Calculated results with some random noise added

With approximate HSE06, we obtain for Al on Si's site next to Mg on Si's site in 4H-SiC (space group P63mc) a binding energy (positive if they attract) (between neutral defects) of 0.48 eV.